Estimated by a model fitted to DFT

crystal; symmetry; case; method; result
cubic diindium trioxide; -; pair made of substitutional scandium on the indium site and substitutional tellurium on the oxygen site; ML-predicted hybrid DFT (HSE06); binding energy of the complex (energy released on pairing) for Sc_In^0 + Te_O^6+ → (Sc_In–Te_O)^6+ 0.61 eV
4H-carborundum; P63mc; pair made of substitutional nickel on the silicon site and an interstitial fluorine atom; surrogate hybrid DFT (HSE06); binding energy of the complex (energy released on pairing) for neutral defects 2.45 eV
monoclinic hafnium zirconate (HfZrO4); Pc; pair made of substitutional indium on the hafnium site and an interstitial manganese atom, chemically ordered alloy; surrogate hybrid DFT (HSE06); binding energy of the complex (energy released on pairing) for In_Hf^- + Mn_i^- → (In_Hf–Mn_i)^2- 0.09 eV
monoclinic zirconium(IV) oxide; -; pair made of substitutional iron on the zirconium site and substitutional tungsten on the zirconium site; ML-predicted hybrid DFT (HSE06); binding energy of the complex (energy released on pairing) for Fe_Zr^2- + W_Zr^- → (Fe_Zr–W_Zr)^3- -0.25 eV
beta-trisilicon tetranitride; P63/m; pair made of substitutional silver on the silicon site and an interstitial lithium atom; surrogate hybrid DFT (HSE06); binding energy of the complex (energy released on pairing) for Ag_Si^3- + Li_i^+ → (Ag_Si–Li_i)^2- 2.68 eV
w-aluminium nitride; -; pair made of substitutional sodium on the aluminum site and substitutional silicon on the aluminum site; ML-hybrid DFT (HSE06); binding energy of the complex (energy released on pairing) for Na_Al^+ + Si_Al^+ → (Na_Al–Si_Al)^2+ 0.01 eV
diamond cubic Si; Fd-3m; S on Si's site next to interstitial Na; surrogate hybrid DFT (HSE06); binding energy of the complex (energy released on pairing) for EF at the VBM -0.68 eV
ceria (ceric oxide); Fm-3m; pair made of substitutional indium on the cerium site and substitutional lithium on the cerium site; ML-hybrid DFT (HSE06); binding energy of the complex (energy released on pairing) for In_Ce^- + Li_Ce^- → (In_Ce–Li_Ce)^2- 0.56 eV
wurtzite zinc monoxide; P63mc; pair made of substitutional sodium on the zinc site and substitutional tantalum on the zinc site; ML-hybrid DFT (HSE06); binding energy of the complex (energy released on pairing) for neutral defects 3.24 eV
tetragonal rutile tin(IV) oxide; -; pair made of antisite oxygen on the tin sublattice and substitutional silicon on the tin site; ML-estimated hybrid DFT (HSE06); binding energy of the complex (energy released on pairing) for neutral defects 0.77 eV
β-Ga2O3; C2/m; Na on Ga's site next to Te on O's site; ML-predicted hybrid DFT (HSE06); binding energy of the complex (energy released on pairing) for Na_Ga^0 + Te_O^2+ → (Na_Ga–Te_O)^2+ 3.86 eV
m-hafnium(IV) oxide; -; pair made of substitutional niobium on the hafnium site and an interstitial fluorine atom; estimated hybrid DFT (HSE06); binding energy of the complex (energy released on pairing) for neutral defects 2.83 eV
2H-MoS2; P63/mmc; interstitial Fe next to interstitial N; ML-hybrid DFT (HSE06); binding energy of the complex (energy released on pairing) for EF at the CBM 1.06 eV
wurtzite GaN; P63mc; Fe on Ga's site next to Mn on Ga's site; ML-predicted hybrid DFT (HSE06); binding energy of the complex (energy released on pairing) for Fe_Ga^0 + Mn_Ga^- → (Fe_Ga–Mn_Ga)^- 0.22 eV
zincblende gallium monoarsenide; -; pair made of substitutional calcium on the gallium site and substitutional selenium on the arsenic site; ML-estimated hybrid DFT (HSE06); binding energy of the complex (energy released on pairing) for EF at midgap 0.66 eV
α-aluminum(III) oxide; -; pair made of substitutional lithium on the aluminum site and substitutional zinc on the aluminum site; ML-hybrid DFT (HSE06); binding energy of the complex (energy released on pairing) for Li_Al^2- + Zn_Al^- → (Li_Al–Zn_Al)^3- -0.94 eV
cubic boron nitride (BN); F-43m; pair made of substitutional hafnium on the boron site and substitutional scandium on the boron site; ML-predicted hybrid DFT (HSE06); binding energy of the complex (energy released on pairing) for Hf_B^- + Sc_B^0 → (Hf_B–Sc_B)^- 0.92 eV
cubic indium monophosphide; F-43m; pair made of substitutional niobium on the indium site and a phosphorus monovacancy; ML-hybrid DFT (HSE06); binding energy of the complex (energy released on pairing) for Nb_In^2+ + V_P^+ → (Nb_In–V_P)^3+ -0.33 eV
2H-tungsten(IV) selenide; -; pair made of substitutional iron on the tungsten site and a selenium monovacancy; ML-hybrid DFT (HSE06); binding energy of the complex (energy released on pairing) for Fe_W^2- + V_Se^0 → (Fe_W–V_Se)^2- 0.42 eV
hexagonal La2O3; P-3m1; vacancy of O next to interstitial vanadium (V, which isn't a vacancy); surrogate hybrid DFT (HSE06); binding energy of the complex (energy released on pairing) for V_O^2+ + vanadium_i^3+ → (V_O–vanadium_i)^5+ -0.4 eV
alpha-quartz silicon(IV) oxide; P3221; pair made of substitutional tellurium on the oxygen site and substitutional yttrium on the silicon site; ML-estimated hybrid DFT (HSE06); binding energy of the complex (energy released on pairing) for Te_O^0 + Y_Si^0 → (Te_O–Y_Si)^0 2.93 eV
monoclinic indium gallium zinc oxide (InGaZnO4); P2/m; pair made of substitutional aluminum on the indium site and substitutional bromine on the oxygen site, chemically ordered alloy; ML-estimated hybrid DFT (HSE06); binding energy of the complex (energy released on pairing) for Al_In^0 + Br_O^2+ → (Al_In–Br_O)^2+ 0.46 eV
diamond-cubic germanium; Fd-3m; pair made of an interstitial beryllium atom and an interstitial oxygen atom; ML-estimated hybrid DFT (HSE06); binding energy of the complex (energy released on pairing) for Be_i^0 + O_i^0 → (Be_i–O_i)^0 0.67 eV
periclase (magnesium monoxide); -; pair made of substitutional carbon on the magnesium site and substitutional gallium on the magnesium site; estimated hybrid DFT (HSE06); binding energy of the complex (energy released on pairing) for neutral defects 1.69 eV